Estimated by a model fitted to DFT

With ML-estimated HSE06, we obtain for the Cd_Hf-Sc_Hf complex in monoclinic HfO2 a binding energy of the pair in charge state +1 of 0.68 eV. With surrogate r2SCAN, we obtain for Mg migration by the vacancy mechanism in C [Fd-3m] (diamond-cubic, on C's site, paired with a vacancy of C, charge -3) a migration barrier of 7.24 eV. Calculations on the V_Si defect directly beside Zn at a site normally held by Si in 4H-SiC with surrogate HSE06 yield a binding energy (positive if they attract) (Zn_Si(0) + v_Si(0) → Zn_Si–v_Si(0)) of 0.94 eV. Calculations on a potassium interstitial beside selenium in place of one oxygen atom in monoclinic ZrO2 [P21/c] with estimated HSE06 (remark: shallow levels aren't counted) yield a +3/+1 charge-state transition energy above the VBM of 1.54 eV.